Estimated by a model fitted to DFT

estimated HSE06 gives the Al_Hf–Nb_Hf pair in ferroelectric orthorhombic hafnium dioxide a pair binding energy for neutral pair from neutral constituents (energy cost of separating the pair) of 3.21 eV.